Estimates, from a fitted model

For each compound: ML-estimated band-gap energy [electronvolts]; ML-estimated thermal conductivity [W/(m K)]
Ga₀.₈₇₈In₀.₁₂₂As₀.₁Sb₀.₉ 0.59, 5.9
LiScHfS₄ 2.2, 1.98
Sr₀.₄MgCa₁.₆WO₆ 3.6, 2.70
MoAlCO₅ 3.0, 5.4
Cs₃Nb₂In₉SbSe₂₃ 1.8, 0.448
Gd₄RuO₈ 1.7, 1.84
SrScSi₄N₇ 4.6, 6.4
K₂CoSe₂ 2.0, 1.54